| Crystal | Space group | Method | Estimated band gap [eV] |
|---|---|---|---|
| CoVSn | R3m, #160 | ML-HSE06 hybrid DFT | 1.08 |
| Ge$_{12}$Na$_{17}$ClOZn | P-1, #2 | ML-HSE06 hybrid DFT | 1.03 |